Estimates, from a fitted model

RT ML-estimated forbidden gap of Cs3HI3Cl: 5.8 eV
RbBr0.2Cl0.8 has an ML-estimated band gap of 7.46 eV at room temperature.
Actually the ML-estimated band gap E_g of rhombohedral Zn2CoNbO6 (space group R3c) is 2.28 eV.
Caption: K2Si3(SbS5)2 unit cell. ML-estimated bandgap: 2.31 eV.
Caption: BC3Cl2 unit cell. ML-estimated band gap: 3.25 electron-volts.
Answer: the room-temperature ML-estimated band gap of K8PbO6 is 2.3 eV.
ML-estimated energy gap of BP0.98N0.02 is 1.91 electron volts at RT.
-- ML-estimated band gap of cubic K2S0.97Se0.03 [Fm-3m] is 2.34 electronvolts